Q: What does ML-r2SCAN+rVV10 give for GaSm3Sn2 (Pmc2_1)?
A: The R at λ = 633 nm is 46.7 %.

Task: estimate the ML-r2SCAN+rVV10 result for Bi3Sr (Cmcm).
Answer: predicted E_g (with SOC) 0.00 eV